Surrogate-model predictions

| Crystal | Symmetry | System | Method | Remark | Result |
|---|---|---|---|---|---|
| corundum (Al2O3) | - | Mo_Al-Si_Al complex | ML-HSE06 | shallow levels aren't counted | transition level above valence band (+1/0) 5.72 eV |
| SiC | - | Sn_C bound to a nearest-neighbour C vacancy in charge state 0, 4H | estimated r2SCAN | - | activation energy for migration 5.42 eV |
| ferroelectric orthorhombic HfO2 | - | Al_Hf-Te_O pair | ML-HSE06 | - | complex binding energy, Al_Hf(-1) + Te_O(+6) → Al_Hf–Te_O(+5) 3.65 eV |
| wurtzite AlN | P63mc | Ge_Al substitution next to a cobalt atom at an interstitial site | surrogate HSE06 | shallow levels aren't counted | E_C − ε(0/-1) 0.65 eV |